Machine-learning estimates for known or invented materials (not first-principles results).

formula; symmetry; system; method; remark; result
a-Te₀.₆₉As₀.₁₇Ga₀.₁₄; -; -; ML-r²SCAN+D3; a learned potential made the glass; estimated gap without tail states 0.96 eV
Nb; -; dilute Te impurity; ML-r2SCAN; -; heat of solution from its element -0.65 eV
monoclinic Sc₂HfSe₄; C2/m, monoclinic; -; ML-r²SCAN+rVV10; -; bulk modulus 68 GPa
In2Mo3O12; Pbcn; -; ML-r²SCANh; -; formation energy -2.05 eV/atom
trigonal Ta₃MnPd₈; P3m1, trigonal; neutral palladium vacancy (V_Pd), palladium chemical potential at its upper limit; ML-r2SCAN; -; formation energy 1.76 eV
TiSnF6; R-3; -; ML-r²SCAN+U; -; hole mass 1.24 m_e
tetragonal CrZrPO₆; P4₂nm, tetragonal; -; ML-r²SCAN+U; -; hole mass 5.9 m_e
orthorhombic Cs₁₀Zn₂In₂₉Bi₂₄; Ima2, orthorhombic; -; ML-r²SCAN+rVV10; -; formation energy -0.25 eV/atom
MnGa2F6; C2/c; -; ML-r²SCAN+U; -; estimated band gap 4.00 eV
a-Se₀.₆₂As₀.₃₂Si₀.₀₆; -; -; ML-r²SCAN+D3; a learned potential made the glass; formation energy -0.09 eV/atom
Zr3Pa3Si4Pt2; Cmcm; Zr migration by the interstitial mechanism, path: the easiest; ML-r²SCAN on a learned potential's paths; -; migration barrier 0.90 eV
La3MnInS7; Cc; In migration by the interstitial mechanism, charge: 1, path: the easiest; ML-HSE06 on a learned potential's paths; -; migration barrier 0.63 eV
Ti₃Pt deposited on InAlAs₂(001); -; -; ML-r²SCAN with HSE06 band edges; this method failed a lab check; electron barrier 0.52 eV
monoclinic MgNbB₄; C2/m, monoclinic; (001) face; ML-r2SCAN; -; work function 3.82 eV
monoclinic Ag₂NbSe₃; C2/m, monoclinic; (101̄) face; ML-r²SCAN+rVV10; -; surface energy 0.38 J/m2
triclinic MgWO₄; P1̄, triclinic; -; ML-PBEsol+U; -; electronic permittivity 3.14